# Predictions of a model fitted to DFT for possibly hypothetical materials (not simulated directly)

When the (110) surface of tetragonal CuCrSnO6 in P4_2nm, No. 102 (from the bulk band edges) is calculated with ML-r2SCAN, the conduction band minimum below the vacuum level is 6.82 eV.
When the (010) surface of monoclinic O8H8Br2CoN2S2 in C2/c, No. 15 (from the bulk band edges) is calculated with ML-r2SCAN+rVV10, the conduction band minimum below the vacuum level is 3.36 eV.